formula & symmetry & functional & remark & result \\
\hline
Ca₃SnTe₄ & R-3m, no. 166 & ML-hybrid DFT (HSE06) & - & ε∞ 8.1 \\
PbTiO3/KNbO3 on BiGa0.75Sc0.25O3(001) & - & an ML model of a dielectric-dependent hybrid with spin–orbit coupling & this method failed a lab check & conduction band offset ΔEc (positive if lower in the first layer) -0.58 eV \\
ordered Al₁.₅In₂.₅IrSe₆ & C2/m, no. 12 & ML-r²SCAN+rVV10 & - & electron effective mass m* 0.49 m_e \\
HfS₅ & Cmcm, no. 63 & ML-r²SCAN+rVV10 & - & incompressibility 32.0 GPa \\